The following values are all machine-learning estimates of the named functional's results, rather than calculations or measurements. Some random noise has been added.

This section concerns the F interstitial at the interface between amorphous Al$_{0.8}$Y$_{0.2}$O$_{1.5}$ and Ge(100) (remark: an idealized interface; a learned potential made the glass), whose interfacial dopant segregation energy in ML-r2SCAN is about -1.8 eV.
Next is a single Al atom replacing Si at the interface of Si(110) with an overlayer of V$_{3}$Ge (remark: an idealized interface), where ML-r2SCAN puts the segregation energy per dopant atom at about -1.54 eV.
We consider an interstitial H atom located at the Si(110)/MoN (rock salt) boundary (remark: an idealized interface), for which the ML-r2SCAN bulk-to-interface transfer energy (dopant energy at the best interface site minus that in the semiconductor) is -1.65 eV.
Within ML-r2SCAN, the interfacial dopant segregation energy for the Sn_Si substitutional defect located at the Si(111)/BeAu (relaxed from COD 1510595) boundary (remark: an idealized interface) comes to -0.4 eV.
The short answer is that the ML-r2SCAN dopant segregation energy for one Ta atom in an interstitial position at the interface of Mn$_{5}$Ge$_{3}$ on SiGe(110) (remark: an idealized interface) is about -2.47 eV.
The ML-r2SCAN value of the bulk-to-interface transfer energy (dopant energy at the best interface site minus that in the semiconductor) for the amorphous Ga$_{0.9}$Al$_{0.1}$O$_{1.5}$/Si(100) heterointerface hosting a substitutional Sn atom (remark: an idealized interface; a learned potential made the glass) is about 0.4 eV.
The ML-r2SCAN number for the dopant segregation energy (positive if the dopant prefers the semiconductor interior to every interface site) of C on the Si sublattice placed at the Ti (hcp)-on-Si(100) interface (remark: an idealized interface) is about -1.57 eV.
For C occupying one Si site at the Si(110) face beneath a layer of HfGe$_{2}$ (C49) (remark: an idealized interface), the best-site segregation energy (interface minus semiconductor interior) at the ML-r2SCAN level of theory is about -1.0 eV.
The ML-r2SCAN result for the interfacial segregation energy of an interface between Ba and Si(100) containing Ga at a site normally held by Si (remark: an idealized interface) is -1.13 eV.
The ML-r2SCAN prediction for the bulk-to-interface transfer energy (dopant energy at the best interface site minus that in the semiconductor) of Te on the Si sublattice at the interface of Lu$_{5}$Si$_{3}$ (relaxed from COD 7222809) on Si(100) (remark: an idealized interface) is -2.23 eV.
Q: What is the ML-r2SCAN segregation energy per dopant atom for a substitutional P atom at the buried interface of Er-covered Si(110) (remark: an idealized interface)? A: -1.4 eV.
Within ML-r2SCAN, the bulk-to-interface transfer energy (dopant energy at the best interface site minus that in the semiconductor) for the Ag_i defect at the buried interface of Pt$_{2}$Ge-covered Si(111) (remark: an idealized interface) comes to -1.8 eV.
Using ML-r2SCAN, we find that the dopant segregation energy (positive if the dopant prefers the semiconductor interior to every interface site) for a substitutional P atom at the buried interface of Gd-covered SiGe(110) (remark: an idealized interface) is -0.9 eV.
With ML-r2SCAN, the segregation energy per atom (most stable interface position minus a position inside the semiconductor) for the Cu/SiGe(110) heterointerface hosting interstitial Cu (remark: an idealized interface) is -1.7 eV.
System: Al substituting for Si at the boundary between Si(110) and a film of In (body-centred tetragonal) (remark: an idealized interface); functional: ML-r2SCAN; interfacial dopant segregation energy: -1.1 eV.
